A fitted model's guesses for real and hypothetical materials (not first-principles results):

Pd3Ag3In4Mg2 (space group No. 99); ML-DFT-r2SCAN; Debye temperature: 231 K
CeRh3 (space group C2/m); ML-DFT-r2SCAN; Debye temperature: 309 K